Estimated by a model fitted to DFT

According to ML-estimated HSE06, the V_O-Cu_i pair in monoclinic HfO2 has a fixed-charge binding energy (q = +3) of 0.26 eV.

At the surrogate r2SCAN level, diffusing Mn interstitials [+4] in Al2O3 (θ-phase) shows a migration barrier of 1.71 eV.

At the ML-HSE06 level, the first-neighbour pair formed by the Sb_Si substitutional defect and Li at an interstitial site in 4H-SiC shows a binding energy for E_F pinned at mid-gap of -0.34 eV.

According to surrogate HSE06, interstitial Mn as a nearest neighbour of the Na interstitial in silicon has a complex binding energy for total charge +2 of -0.05 eV.